Estimates, from a fitted model

compound | ML-estimated elastic constant C12 [gigapascals]
Fe2.925Ca0.081Mg0.069Al1.9Si2.7Ge0.3O12 is 111
PtRb2Br6 is 10.4
As0.06W0.94 is 221
F2 is 3.57
Ta0.0088Co6.32Al0.8W0.8712 is 170
Fe0.1Sr0.9 is 9.2
BiK3Si2O7 is 32.6
Nb3.91Ge0.09 is 136
Au0.61Fe0.39 is 127
Ag0.2S0.8 is 14.7
CdCl is 19.8
EuAgCs2F6 is 25.7
LuSe3 is 16.0
Ge0.1Au0.9 is 126
BeCS3 is 10.2
Tm0.3V0.7 is 64
VRhIn is 125
Hf0.85Ti0.15N0.8 is 131
V0.85Ti0.15 is 120
Pt0.21Rh0.79 is 197
Ge5Mo is 58
Cu0.99Au0.01 is 123
Cs2SeF6 is 10.6
Bi2Nd is 48.9
Ag0.94Al0.06 is 85
Al0.76Tl0.04Co6.32W0.88 (Pm-3m) is 171
Pd0.98Ir0.02 is 169
Sn2Cd3Li3F13 is 32.4
Fe0.66Mn0.34 is 99
Al12P is 50.1
LiNdS2 is 32.4
ZrGa2Se5 is 21.3